formula; space group; theory; electron-phonon resistivity at 300 K [micro-ohm cm]
Ba2Rh2Be; Immm; ML-r2SCAN meta-GGA; 30.9
Ag3Cu2Ir4Zn3; Cm, monoclinic; ML-r2SCAN meta-GGA; 17.9
Cu3Sb (tricopper antimonide); P4/nmm, tetragonal; ML-r2SCAN meta-GGA; 13.1
InPdY; Pnma, orthorhombic; ML-DFT (PBEsol); 40.7
Bi2N3PbSc3Zr; P1, triclinic; ML-r2SCAN meta-GGA; 30.3
LaRh2Sn4; R-3m, rhombohedral; ML-r2SCAN meta-GGA; 27.0
TiIn2; P-3m1; ML-r2SCAN meta-GGA; 34.0
Ge3Hf2Si; C222_1, orthorhombic; ML-r2SCAN meta-GGA; 15.5
B6HfLi2; P6/mmm, hexagonal; ML-DFT (PBEsol); 12.5
SrZn3Ga2; C2/m; ML-r2SCAN meta-GGA; 26.1
Fe8TaZr3; R3m, rhombohedral; ML-r2SCAN meta-GGA; 34.1
HfSiSe (hafnium silicon selenide); P4/nmm, tetragonal; ML-r2SCAN meta-GGA; 16.9